Approximate values from a learned model

We ran ML-r²SCAN+rVV10 on Sc(0001) on a MgB-terminated MgB2(10−14) (aluminium diboride type) substrate and found that its interfacial separation is 1.66 Å.